Estimates, from a fitted model

# ML-estimated lattice constant [angstroms]; ML-estimated polycrystalline bulk modulus [GPa]
ErLaMg (P-62m): 7.42, 38.4
Er3Pr0.05Al2.95NiGe2 (P-62m): 7.22, 92
Ba3LiNb2O9 (P63/mmc): 5.951, 111
FI4Nb (I-4): 8.84, 12.4
Fe3KO30Rb2Si12 (P6/mcc): 8.61, 65
AlHSiZn (P3m1): 4.098, 61
Lu8Se (P-62m): 8.68, 55
KGdSe2 (R-3m): 4.217, 38.0
Au0.99Ge0.01 (Fm-3m): 5.754, 173
Mg0.77Hf0.23Ga3 (Pm-3m): 6.181, 68
Ni4YZn (F-43m): 6.277, 140
Sr3Pd0.8Cu7.2Sn4 (P6_3mc): 7.05, 69
B2Zr3 (P4/mbm): 6.90, 149
La0.55Y0.45FeAsO (P4/nmm): 3.998, 91
S4Zr5 (I4/m): 9.35, 106
CoGa2 (Fm-3m): 4.943, 126